Properties predicted by machine learning for materials that may not exist (not simulated directly)

| crystal | symmetry | functional | distance to the next conduction band of its spin [eV] |
|---|---|---|---|
| Ti6Cr6Ga3O23 | P1, triclinic | ML-r²SCAN+U | 0.05 |
| Cu3FeRh4O9 | Cmc21 | ML-r²SCAN+U | 0.01 |